- SrLa2Zn2InBi3O12 in P-1: ML-r²SCAN+rVV10 effective mass of holes 2.45 m_0
- C10H3F6NO in P21: ML-r²SCAN+rVV10 electron band mass 5.3 m_0
- CaCl2 in Pnma, (011)-oriented surface: ML-r2SCAN meta-GGA ionization potential 7.90 eV
- MnInAsO5 in P4/nmm: ML-HSE06 hybrid DFT clamped-ion dielectric permittivity ε(∞) 3.38
- ZrGe8Si3S24 in P1: ML-HSE06 hybrid DFT predicted bandgap 2.90 eV
- AlN–Ga0.8125In0.1875N heterointerface, strained to ZnO (0001): ML-HSE06 + SOC (remark: this method failed a lab check) valence band offset (AlN relative to In0.1875Ga0.8125N) -0.60 eV
- amorphous germanium-tellurium-selenium (6 at.% Ge, 13 at.% Te and 81 at.% Se): ML-r²SCAN with HSE06's shift (remark: a learned potential made the glass; this method failed a lab check) predicted Tauc gap 1.21 eV
- Ca3Cr/amorphous HfO2 gate stack: ML-r2SCAN meta-GGA (remark: a learned potential made the glass) work of adhesion W_ad for rigid separation 3.00 J/m²
- C4H17N8O4PS2 in P-1: ML-HSE06 hybrid DFT predicted bandgap 4.70 eV
- Y6CoBi2 in P-62m: ML-r2SCAN meta-GGA enthalpy of formation -0.55 eV atom⁻¹
- amorphous Si66Al27La7 oxide: ML-r2SCAN meta-GGA (remark: a learned potential made the glass) energy of formation (E_form) -3.02 eV atom⁻¹
- Ti4Ni3Co9 in Amm2: ML-r2SCAN meta-GGA enthalpy of formation -0.24 eV atom⁻¹
- La2CrN3 in Cmce: ML-r2SCAN meta-GGA G 72 GPa
- SrMnO2 in Imm2: ML-r2SCAN meta-GGA electronic part of the relative permittivity at the r²SCAN level 4.28
- TmIrCr in Pnma: ML-r2SCAN meta-GGA resistivity ρ at 300 K 85 uOhm cm
- AuHgGa in Pnma, (101)-oriented surface: ML-r²SCAN+rVV10 surface energy 0.69 J/m²
- ordered GeSe0.5S0.5 in P3m1, (10-10)-oriented surface, from the bulk band edges: ML-HSE06 hybrid DFT ionization potential 4.81 eV
- Rh2Te2IBr in Cm, for T = 300 K: ML-r²SCAN+rVV10 phonon thermal conductivity of the isotopically pure crystal 7.2 W/mK
- LaNi3/In2AsP(110) Schottky junction: ML-r2SCAN meta-GGA γ_int -1.25 J/m²
- Nb(100)/1L-antimonene: ML-r²SCAN+rVV10 with HSE06 band edges (remark: this method failed a lab check) electron Schottky barrier 1.17 eV
- SrAl2O4 in P21/m, (10-2) surface: ML-r²SCAN+rVV10 surface energy 1.18 J/m²
- NaF·2H2O in Pmc21, (100)-oriented surface, from the bulk band edges: ML-r²SCAN+rVV10 ionization potential 6.95 eV
- Hf3Zr5C4O24 in C2, (001)-oriented surface: ML-r²SCAN+U surface energy 0.92 J/m²
- rhombohedral InF3(01-12) on a cubic CaO(100) substrate: ML-r²SCAN+rVV10 (remark: this method failed a lab check) ideal work of separation (W_sep) 0.64 J/m²
- YbAlPO in P1: ML-r2SCAN meta-GGA enthalpy of formation -2.07 eV atom⁻¹
- tetragonal Hf3Si2(100) on a cubic ScPd3(110) substrate: ML-r²SCAN+rVV10 (remark: this method failed a lab check) ideal work of separation (W_sep) 4.49 J/m²
- film of Sb(0001) on BaF2(111): ML-r²SCAN+rVV10 (remark: this method failed a lab check) separation work 0.21 J/m²
- monolayer arsenene on NbC(100): ML-r²SCAN+rVV10 with HSE06 band edges (remark: this method failed a lab check) electron Schottky barrier 0.29 eV
- stack with a mixed oxide of gallium (50%) and germanium (50%) between amorphous SiO2 and amorphous HfO2: ML-r2SCAN meta-GGA (remark: a learned potential made the glass; this method failed a lab check; the HfO2 is largely crystalline) V_t shift 0.069 V
- Sr2Cu in Pnma: ML-r2SCAN meta-GGA resistivity ρ at 300 K 28.3 uOhm cm
- Sm4InGaCo2Pt2 in P4/mbm: ML-r2SCAN meta-GGA resistivity ρ at 300 K 89 uOhm cm
- a-P30.7Si3O33.1N33.1: ML-r²SCAN+rVV10 (remark: a learned potential made the glass) Young's modulus 123 GPa